Estimated by a model fitted to DFT

When the (Ni_i–As_Hf) defect complex in monoclinic HfO2 (P21/c) is calculated with ML-predicted HSE06 (remark: shallow levels aren't counted), the (1+/0) defect level above the top of the valence band is 3.1 eV.
We ran ML-predicted HSE06 on Mg on C's site next to Ti on Si's site in 4H-SiC (P63mc) (remark: shallow levels aren't counted) and found that its (2+/1+) defect level above the top of the valence band is 0.55 eV.
When the (Zn_Si–Ga_Si) defect complex in alpha-quartz O2Si (P3221) is calculated with ML-predicted HSE06 (remark: shallow levels aren't counted), the acceptor ionization energy (0/1−) is 1.8 eV.
When the (Mn_i–Ga_Zr) defect complex in monoclinic ordered Hf0.5Zr0.5O2 (Pc) (an ordered alloy) is calculated with estimated HSE06 (remark: shallow levels aren't counted), the (5+/4+) defect level above the top of the valence band is 0.71 eV.
When the (V_Ga–Sr_Ga) defect complex in wurtzite GaN (P63mc) is calculated with ML-predicted HSE06 (remark: shallow levels aren't counted), the (2−/3−) defect level above the top of the valence band is 2.34 eV.
When the (Be_i–Ti_Al) defect complex in alpha-Al2O3 (R-3c) is calculated with ML-HSE06 (remark: shallow levels aren't counted), the acceptor ionization energy (0/1−) is 6.53 eV.
We ran ML-HSE06 on the (Se_O–Cu_Ga) defect complex in beta-Ga2O3 (C2/m) (remark: shallow levels aren't counted) and found that its (5+/4+) defect level above the top of the valence band is 0.59 eV.